{"compound": "trigonal Ta3VRh2N2", "space_group": "P-31m, no. 162", "method": "ML-r²SCAN", "ρ(300 K) [micro-ohm cm]": 53}
{"compound": "triclinic Sr16Sc8In3Ni3As6", "space_group": "P-1, no. 2", "method": "ML-r²SCAN", "ρ(300 K) [micro-ohm cm]": 165}
{"compound": "La2YZn3Cu9", "space_group": "Amm2", "method": "ML-r²SCAN", "ρ(300 K) [micro-ohm cm]": 40.8}
{"compound": "orthorhombic Sc2TiN", "space_group": "Immm, no. 71", "method": "ML-PBEsol with spin–orbit coupling", "ρ(300 K) [micro-ohm cm]": 41.0}